ML-HSE06 + spin-orbit coupling gives Sn0.0625Ge0.9375/GaP grown on GaAs(110) (remark: this method failed a lab check) a conduction band discontinuity ΔE_c (positive if higher in GaP) of 0.2 eV.

ML-hybrid DFT (HSE06) gives Zr on La's site in SrLa2Sc2O7 (I4/mmm) (remark: further charges may be stable) a (1+/0) donor level above the valence band of 4.6 eV.

ML-r²SCAN and r²SCAN+rVV10 predicts that Li2Ge(OH)6·2H2O (P2_1/c) has a static dielectric constant of 5.0.

ML-DFT (r2SCAN) gives HgCu2SnS4 (P3121) (remark: without LO-TO splitting) an ω_max(Γ) of 344 1/cm.

ML-r²SCAN+rVV10 gives Pnnm FeSe2(101) on Cmcm Al2TiO5(010) (remark: this method failed a lab check) an interface separation energy of 0.5 J/m^2.

ML-DFT (r2SCAN) predicts that La5ZnIn4 (P4/mmm) has a G-modulus of 23 GPa.

ML-r²SCAN+rVV10 gives BaSr3Bi12 (P2_1/c) a G-modulus of 13 GPa.

ML-r²SCAN on a learned potential's paths predicts that diffusion of interstitial Mg in α-Mg3As2 (ion charge: 2, path: the easiest) has a migration barrier E_m of 1.1 eV.

ML-r²SCAN+rVV10 predicts that TiOBr (2L) (remark: this method failed a lab check) has a separation work of 0.23 J/m^2.

ML-r²SCAN with HSE06 band edges predicts that NiSb on diamond(001) (remark: this method failed a lab check) has a barrier height Φ_Bn of 4.5 eV.

ML-DFT (r2SCAN) predicts that the RhSbAl2(10-11) surface (P6_3/mmc) has a γ_surf of 0.8 J/m^2.

ML-r²SCAN+U gives Ca7PbW16O48 (C2/m) a G-modulus of 49 GPa.